Q: What does ML-r²SCAN give for Pt2AgAu9 (P4/mmm, No. 123)?
A: The density is 18.4 g/cm³.

Q: What does ML-r²SCAN give for SnMo6 (R-3m, No. 166)?
A: The reflectance (550 nm) is 59.6 %.

Task: estimate the ML-r²SCAN result for Ni2Co (Cmmm, No. 65).
Answer: universal anisotropy index 1.06

Task: estimate the ML-r²SCAN shifted to the HSE06 gap result for ScGaNiHF9 (Imma).
Answer: predicted onset above band gap 0.304 eV

Task: estimate the ML-r²SCAN with spin–orbit coupling result for C20H13BrO2S (P-1).
Answer: conduction spin splitting coefficient α 0.0000 eV Å

Q: What does ML-r²SCAN+U give for Mn4Sb2O9 (P3c1, No. 158)?
A: The lead of parallel spins over the best other order is -43 meV per magnetic atom.

Q: What does ML-r²SCAN give for Zr3Pd4Ge2Si2 (Immm, No. 71)?
A: The reflectance (633 nm) is 50.6 %.

Q: What does ML-r²SCAN give for TaBe3 (I4/mmm, No. 139)?
A: The magnetic moment is 0.000 μB per atom.

Task: estimate the ML-r²SCAN result for Lu2Cr2Ge2C (C2/m).
Answer: magnon bandwidth 502 meV

Q: What does ML-r²SCAN with HSE06 band edges give for the Cl_O defect in SiAs2O7 (P63/m, No. 176) (in the growth limit that most favours this defect) (remark: further charges may be stable)?
A: The formation energy with Fermi level at valence band top (charge +1) is -0.83 eV.

Task: estimate the ML-r²SCAN+U shifted to the HSE06 gap result for Ba2CuUO6 (I4/m, No. 87).
Answer: refractive index at 589 nm 2.17

Task: estimate the ML-r²SCAN result for lithium zinc germanate (Pc, No. 7).
Answer: elastic constant (C33) 160 GPa